Surrogate-model predictions

compound, space group, system, method, result
monoclinic HfO2, P21/c, Al on Hf's site next to interstitial O, ML-estimated HSE06, complex binding energy (> 0 is attractive) for Al_{Hf}^-1 + O_{i}^0 ⇌ (Al_{Hf}-O_{i})^-1 0.63 eV
hexagonal La2O3, #164, Li interstitial complexed with Sr substituting for La, ML-predicted HSE06, complex binding energy (> 0 is attractive) for neutral defects 4.81 eV
4H-SiC, -, Cr substituting for Si complexed with Cl substituting for C, ML-HSE06, complex binding energy (> 0 is attractive) for neutral defects 1.96 eV
AlN, -, O interstitial complexed with Ni substituting for Al, ML-HSE06, "complex binding energy (> 0 is attractive) for n-type limit, EF = Ec -0.92 eV"
ZrHfO4, #7, "Fe interstitial complexed with Ga substituting for Zr, long-range-ordered alloy", ML-HSE06, complex binding energy (> 0 is attractive) for Ga_{Zr}^-1 + Fe_{i}^+1 ⇌ (Ga_{Zr}-Fe_{i})^0 0.71 eV
monoclinic ZrO2, #14, Mn substituting for Zr complexed with Mg substituting for Zr, ML-HSE06, complex binding energy (> 0 is attractive) for Fermi level at the host's own trapped hole's level -0.09 eV
corundum (Al2O3), -, F interstitial complexed with Ge substituting for Al, ML-HSE06, "complex binding energy (> 0 is attractive) for p-type limit, EF = Ev -0.45 eV"
zinc-blende GaAs, F-43m, "Na on Ga's site next to interstitial vanadium (V, which isn't a vacancy)", estimated HSE06, complex binding energy (> 0 is attractive) for Na_{Ga}^-2 + vanadium_{i}^+1 ⇌ (Na_{Ga}-vanadium_{i})^-1 1.01 eV
Si, -, Cu interstitial complexed with a Cr interstitial, ML-HSE06, complex binding energy (> 0 is attractive) for Cr_{i}^+1 + Cu_{i}^0 ⇌ (Cr_{i}-Cu_{i})^+1 0.58 eV
Ge, -, Te at a substitutional site complexed with In at a substitutional site, ML-predicted HSE06, complex binding energy (> 0 is attractive) for neutral defects 1.63 eV
GaN, -, N vacancy complexed with F substituting for N, ML-predicted HSE06, complex binding energy (> 0 is attractive) for F_{N}^0 + V_{N}^-1 ⇌ (F_{N}-V_{N})^-1 0.88 eV
diamond (C), -, Cl interstitial complexed with Al at a substitutional site, estimated HSE06, complex binding energy (> 0 is attractive) for neutral defects 4.13 eV
rutile GeO2, #136, W substituting for Ge complexed with Sb substituting for Ge, surrogate HSE06, complex binding energy (> 0 is attractive) for neutral defects 0.14 eV